Machine-learning estimates for real and hypothetical materials (not simulated directly)

W3Fe2VO9 [#164]
functional: ML-r2SCAN+U
maximum local spin magnetic moment μ_spin within a sphere: 3.71 Bohr magnetons

ScHfPO6 [#102]
functional: ML-DFT-r2SCAN
maximum e31,f: 0.71 C/m2

Sr3MnHfO7 [I4mm]
functional: ML-r2SCAN+U
density of states effective mass of holes: 4.1 m₀

Nb14Fe12Sn15Ge18 [#2]
functional: ML-DFT-r2SCAN
real part of the dielectric function at 633 nm: 8.2

BeNi2Se3 [P-3m1]
functional: ML-DFT-r2SCAN
Fermi-surface rms average of vF: 3.44 ×10⁵ m/s

La3YZr2S10 [Pnma]
functional: ML-DFT-r2SCAN
predicted electronic band gap Eg with SOC included: 1.25 eV

Na2Cs2SnS4 [#72]
functional: ML-r2SCAN+SOC
spin splitting ΔEVB: 0.00 meV

LaBiCu2O2Se2 [#99], substitutional N on the O site (N_O)
functional: ML-DFT-HSE06
remark: further charges may be stable
(0/−) thermodynamic transition level below the conduction band edge: 0.96 eV

Co6RhSi [#187]
functional: ML-DFT-r2SCAN
maximum plasma frequency: 4.64 eV

CuSbOS [#129]
functional: ML-DFT-r2SCAN
atomisation energy per atom: 3.66 eV/atom

Pu2LiInS5 [Cmc21]
functional: ML-DFT-r2SCAN
Poisson ratio (ν): 0.283

Ni(As2)2(SeAs4)2 [#139]
functional: ML-r2SCAN+rVV10
ρλ along the most favorable axis: 20.2 ×10⁻¹⁶ Ω m²